crystal & theory & remark & work of adhesion (capped at twice the metal surface energy) [J/m2] \\
\hline
RuAl(110)/B-terminated Mo2B(001) & ML-r²SCAN+rVV10 & this method failed a lab check & 4.50 \\
Rh(001) on WB(110) (α-MoB structure) & ML-r²SCAN+rVV10 & this method failed a lab check & 4.88 \\
La(111) on ThO2(111) (fluorite structure) & ML-r²SCAN+rVV10 & this method failed a lab check & 1.13 \\
Pd(111)/YVO4(100) & ML-r²SCAN+rVV10 & this method failed a lab check & 0.86 \\
Co(0001)/TaC(110) & ML-r²SCAN+rVV10 & this method failed a lab check & 4.46 \\
Zn(0001)/zinc blende-type SiC(110) & ML-r²SCAN+rVV10 & this method failed a lab check & 1.12 \\
CuZn(110)/ZnO(11−20) & ML-r²SCAN+rVV10 & this method failed a lab check & 1.26 \\
Pt(111) on Nb2C(01−12) (anti-CdI2 structure) & ML-r²SCAN+rVV10 & this method failed a lab check & 4.25 \\
Ir(001)/β-gallia-type Ga2O3(010) & ML-r²SCAN+rVV10 & this method failed a lab check & 2.44 \\
Nb(110)/WO3(010) & ML-r²SCAN+rVV10 & this method failed a lab check & 2.30 \\
Y(0001)/Pd2Si(10−11) & ML-r²SCAN+rVV10 & this method failed a lab check & 2.41 \\
In(101)/Ta2Si(101) & ML-r²SCAN+rVV10 & this method failed a lab check & 1.02 \\